{"compound": "P42/m PdS(101) on Fm-3m K2Pt(110)", "method": "ML-r²SCAN+rVV10 with HSE06 band edges", "valence band lineup (PdS measured from K2Pt) [eV]": 0.19}
{"compound": "YScO3(100) on top of hexagonal MoTe2(0001)", "method": "ML-r²SCAN+rVV10 with HSE06 band edges", "valence band lineup (YScO3 measured from MoTe2) [eV]": -1.92}
{"compound": "I4/mmm Sr4P2O(001) on Fd-3m Si(111), fit 2", "method": "ML-r²SCAN+rVV10 with HSE06 band edges", "valence band lineup (Sr4P2O measured from Si) [eV]": -0.87}
{"compound": "P63/mmc GaS(0001) on R3m MoS2(0001)", "method": "ML-r²SCAN+rVV10 with HSE06 band edges", "valence band lineup (GaS measured from MoS2) [eV]": -0.40}
{"compound": "Ba2ZnBi2(010) on top of Rb2TeCl6(100)", "method": "ML-r²SCAN+rVV10 with HSE06 band edges", "valence band lineup (Ba2ZnBi2 measured from Rb2TeCl6) [eV]": 3.16}
{"compound": "cubic C(110) on top of La2O2Te(103)", "method": "ML-r²SCAN+rVV10 with HSE06 band edges", "valence band lineup (C measured from La2O2Te) [eV]": -0.72}
{"compound": "Zn2SnO4(001) [spinel (100)] on top of Bi2OS2(001)", "method": "ML-r²SCAN+rVV10 with HSE06 band edges", "valence band lineup (Zn2SnO4 measured from Bi2OS2) [eV]": -1.29}
{"compound": "Fm-3m KF(100) on Cmcm BaZnOS(010)", "method": "ML-r²SCAN+rVV10 with HSE06 band edges", "valence band lineup (KF measured from BaZnOS) [eV]": -3.06}